Estimates, from a fitted model

# ML-estimated nanoindentation hardness [GPa]; ML-estimated Young's modulus [GPa]
TaYb2LaO7: 10.0 201
Zr2SbS: 4.88 151
CaCu1.5Ga0.25P2: 4.91 118
Ga3Cr5 (I4/mcm): 4.80 180
PrP2: 6.0 108
Ti0.82Ta0.1Al0.756Sn0.324: 6.0 182
CuSbTe: 2.67 56
LuEuCuS3: 2.40 86
Fe3O: 5.9 127
KErSrS3 (Cmcm): 1.95 70
Y6Tb: 0.477 60
AlZr3N2: 3.48 259
Bi3NiSb2Cl9O31: 1.78 36.6
Ni4Sc2BTe2 (Fm-3m): 5.8 124
Pt2.199Ir0.012Fe0.8Ni0.962Cu0.027: 2.82 225
Cu0.0025Ag0.0075Bi2Te2S: 0.97 47.3
TaB4Er: 20.2 470
GaH3: 1.77 19.5
ZrTiRh: 4.92 88
Mn0.74Co0.26NiGe: 4.46 162
Fe1.9095Sc0.1005Mn0.03Mo2.98O8: 6.4 149
BiAgO2: 2.32 53
Ca3.5Nd1.5Si4: 4.40 97
Mn3CeCa4O12: 9.2 200